Ba5MnTcMo2O14 (space group Pna2_1)
functional: ML-r2SCAN+U
modulus of rigidity (G): 60 GPa